Rough figures, taken from calculations and perturbed at random.

With exchange and correlation described by approximate r²SCAN, the ΔE vs. main interface site (Si site, Si interior) for Ge on (111) Si with Zn substitution for either Ge or Si at the interface (sheet concentration of 1.95×10¹⁴ atoms/cm²) is 0.84 eV.
Note on Br as an interstitial at the interface of Si0.5Ge0.5 on Si(110) (1.19×10¹⁴ per cm²) (remark: another sort of site lies lower; the alloy is an ordered stand-in): site energy when replacing germanium in the interior of Si0.5Ge0.5, with the main interface site taken as zero with approximate r²SCAN is -0.24 eV.
With exchange and correlation described by approximate r²SCAN, the interstitial energy in the Si0.75Ge0.25 interior with respect to the main interface site for N in place of Ge or Si at the interface of Si on Si0.75Ge0.25(001) (1.66×10¹⁴ per cm²) (remark: another sort of site lies lower; the alloy is an ordered stand-in; a nearly equal site gives another shift) is -0.39 eV.
Within the approximate r²SCAN approximation, the ΔE vs. main interface site (Ge site, Ge interior) for Se substituting for Ge at the interface between GaAs and the Ge(110) substrate (sheet concentration of 1.46×10¹⁴ atoms/cm²) takes the value 0.3 eV.
In the approximate r²SCAN description of a substitutional Sc impurity (Al or Ga site) at the Al0.5Ga0.5As/GaAs(001) interface (sheet concentration of 1.56×10¹⁴ atoms/cm²), the site energy when replacing gallium in the second atomic layer of GaAs, with the main interface site taken as zero is 0.0 eV.
For the site energy when replacing silicon in the second atomic layer of Si0.5Ge0.5, with the main interface site taken as zero of Be substituting for Ge or Si at the Si0.5Ge0.5/Si(111) heterointerface (sheet concentration of 1.95×10¹⁴ atoms/cm²) (remark: the alloy is an ordered stand-in), approximate HSE06 yields about -0.05 eV.
In this work, the interstitial energy in the Si0.75Ge0.25 interior with respect to the main interface site for Cl as an interstitial at the interface of Si on Si0.75Ge0.25(001) (1.66×10¹⁴ per cm²) (remark: the alloy is an ordered stand-in) at the approximate HSE06 level is about 0.1 eV.
The site energy when replacing indium in the interior of In0.5Ga0.5P, with the main interface site taken as zero for Mg substituting for Al, Ga or In at the In0.5Al0.5P/In0.5Ga0.5P(001) interface (sheet concentration of 1.55×10¹⁴ atoms/cm²), according to approximate r²SCAN, is 0.11 eV.
Approximate HSE06 energy of an interstitial in Ge away from the interface, relative to the main interface site for the Li interstitial at the interface between Si0.5Ge0.5 and the Ge(001) substrate (sheet concentration of 1.55×10¹⁴ atoms/cm²) (remark: the alloy is an ordered stand-in): 0.09 eV.
The table lists the approximate r²SCAN energy at the substitutional site in the second Si atomic layer relative to the main interface site for Te substituting for Si at the interface between GaP and the Si(001) substrate (sheet concentration of 1.69×10¹⁴ atoms/cm²) as about 0.0 eV.
In this work, the relative energy E_rel at the gallium site in the 1st atomic plane of GaN (main interface site taken as zero) for a substitutional In impurity (Al or Ga site) at the Al0.25Ga0.75N/GaN(0001) interface (sheet concentration of 2.85×10¹⁴ atoms/cm²) at the approximate r²SCAN level is about 0.0 eV.
Applied to B substituting for Al, Ga or In at the In0.5Al0.5P/In0.5Ga0.5P(001) interface (sheet concentration of 1.55×10¹⁴ atoms/cm²), approximate r²SCAN gives the site energy when replacing indium in the interior of In0.5Ga0.5P, with the main interface site taken as zero as about 0.05 eV.
For Mg in place of Al or Ga at the interface of AlAs on GaAs(001) (1.56×10¹⁴ per cm²), the approximate HSE06 site energy when replacing gallium in the second atomic layer of GaAs, with the main interface site taken as zero is 0.0 eV.
We report the approximate r²SCAN ΔE vs. main interface site (Ga site, In0.5Ga0.5As atomic layer 4) for Sc substituting for Al, Ga or In at the In0.5Al0.5As/In0.5Ga0.5As(001) interface (sheet concentration of 1.44×10¹⁴ atoms/cm²) as -0.04 eV.
Our approximate HSE06 estimate of the interstitial energy in the GaAs interior with respect to the main interface site for the H interstitial at the interface between GaAs and the Ge(001) substrate (sheet concentration of 1.55×10¹⁴ atoms/cm²) (remark: another sort of site lies lower) is 0.46 eV.
The approximate HSE06 data give the energy of an interstitial in Si away from the interface, relative to the main interface site for the O interstitial at the interface between GaP and the Si(001) substrate (sheet concentration of 1.69×10¹⁴ atoms/cm²) as about 0.2 eV.
The short answer is that the approximate HSE06 ΔE vs. main interface site (Si site, Si interior) for C in place of Ge or Si at the interface of Si on Si0.75Ge0.25(001) (1.66×10¹⁴ per cm²) (remark: the alloy is an ordered stand-in) is about 0.09 eV.
